Calculated results with some random noise added

According to approximate HSE06, substitutional F on the N sublattice diffusing with a N vacancy, q = +3 in cubic BN (remark: The guest and the vacancy have formal charges of one sign, so they may repel, and be kept together only by the definition) has a migration barrier (in all three dimensions) of 6.25 eV.
At the approximate HSE06 level, the Sc_Hf-Ta_Hf complex in HfO2 (space group Pca21) (remark: some electrons of Sc_Hf–Ta_Hf(-4) may be the host's own; some electrons of Ta_Hf(-3) may be the host's own) shows a fixed-charge binding energy (q = -4) of -0.3 eV.
According to approximate HSE06, the V_Ge defect in the first coordination shell of the C_Ge substitutional defect in germanium (remark: at or just beyond a band edge in HSE06) has a -3/-4 level relative to the VBM of 0.58 eV.
According to approximate HSE06, a complex of the Sc_Si substitutional defect and P at a site normally held by C at nearest-neighbour separation in 4H-SiC has a binding energy (positive if they attract) (P_C(+1) + Sc_Si(-1) → P_C–Sc_Si(0)) of 0.64 eV.
At the approximate r2SCAN level, F_O bound to a nearest-neighbour O vacancy with charge +3 in tetragonal SrTiO3 (remark: The guest and the vacancy have formal charges of one sign, so they may repel, and be kept together only by the definition) shows a migration energy (in all three dimensions) of 0.5 eV.
At the approximate HSE06 level, In_int, q = +3 in ZnSe (zinc-blende) shows a migration barrier (in all three dimensions) of 1.11 eV.
According to approximate HSE06, interstitial In atoms carrying total charge +3 in TiO2 (anatase) has a diffusion barrier (in all three dimensions) of 1.2 eV.
At the approximate HSE06 level, the Zr-on-Al substitution next to C substituting for N in wurtzite AlN shows a ε(+3/+1) referenced to the valence band edge of -0.27 eV.
At the approximate HSE06 level, the V_Al defect as a nearest neighbour of a single F atom replacing O in rhombohedral LaAlO3 (remark: the host may rearrange around F_O–v_Al(+1)) shows a thermodynamic charge transition level (+1/-2) from the valence band of 0.85 eV.
According to approximate r2SCAN, the Ni interstitial with charge 0 in bulk 2H-MoS2 has a migration barrier (within the (0 0 1) plane) of 1.19 eV.
At the approximate HSE06 level, the nearest-neighbour configuration of the Mg vacancy and N on the O sublattice in rock-salt MgO (remark: N_O–v_Mg can rearrange into a lower defect) shows a binding energy (attraction positive) for N_O(+1) + v_Mg(0) → N_O–v_Mg(+1) of 3.75 eV.
At the approximate HSE06 level, Cu_i carrying total charge +2 in hafnon, HfSiO4 (unpaired electrons: 1) shows a kinetic barrier to long-range diffusion (along [0 0 1]) of 0.2 eV.
According to approximate HSE06, N on O's site next to interstitial F in bixbyite In2O3 (space group Ia-3) (remark: N_O–F_i(+4) can rearrange into a lower defect; N_O–F_i(+4) may not be converged; N_O–F_i(+3) can rearrange into a lower defect; N_O–F_i(+3) is lower with its parts further apart; N_O–F_i can rearrange into a lower defect) has a location of ε(+4/+3) above the valence band edge of 0.99 eV.
At the approximate HSE06 level, a S_O substitution beside Li on the Zn site in wurtzite ZnO (space group P63mc) (remark: Li_Zn probably holds its hole too weakly here) shows a binding energy evaluated at the conduction band's bottom of 0.19 eV.
At the approximate HSE06 level, the interstitial H atom carrying total charge +1 in orthorhombic YF3 shows a long-range migration barrier (within the (0 1 0) plane) of 0.22 eV.
At the approximate HSE06 level, the V_Ga-V_Sb pair in zinc-blende GaSb (space group F-43m) (remark: v_Sb can rearrange into a lower defect) shows a binding energy in the neutral charge state of 2.14 eV.
According to approximate HSE06, Cl on O's site next to Na on Cu's site in cuprite (Cu2O) has a binding energy (positive if they attract) (Cl_O(+1) + Na_Cu(0) → Cl_O–Na_Cu(+1)) of 0.11 eV.
At the approximate HSE06 level, a Zr atom occupying an Al site in α-Al2O3 shows a thermodynamic charge transition level (+1/0) from the valence band of 6.47 eV.
According to approximate HSE06, a Ga atom occupying a Zr site paired with a Mg atom occupying a Zr site in monoclinic ZrO2 (remark: the host may rearrange around Ga_Zr–Mg_Zr(0)) has a neutral binding energy of 0.94 eV.
At the approximate HSE06 level, Se_P + V_P complex [+2] in zinc-blende GaP (remark: The guest and the vacancy have formal charges of one sign, so they may repel, and be kept together only by the definition; The lowest form's or the saddle's largest moves, in the smaller cell and then in HSE06, add up to over 0.8 Å, so HSE06's value is less sure) shows a migration barrier (in all three dimensions) of 3.29 eV.
According to approximate HSE06, Al on Y's site next to Al on Y's site in cubic Y2O3 has a binding energy at E_F = the conduction band's bottom of 0.13 eV.
At the approximate HSE06 level, the nearest-neighbour configuration of the Fe-on-Ga substitution and the H_i defect in beta-Ga2O3 (space group C2/m) shows a binding energy (positive if they attract) (Fe_Ga(+1) + H_i(+1) → Fe_Ga–H_i(+2)) of -0.51 eV.
According to approximate HSE06, the O vacancy and Y occupying one Sn site side by side in litharge-type SnO (remark: Y_Sn–v_O(+3) has rearranged away from the named sites; Y_Sn–v_O(+1) has rearranged away from the named sites) has a +3/+1 level, VBM-referenced of -0.07 eV.
At the approximate HSE06 level, P at a site normally held by Te and substitutional N on the Te site side by side in ZnTe (space group F-43m) shows a binding energy (positive if they attract) (Fermi level at the conduction band's bottom) of -0.44 eV.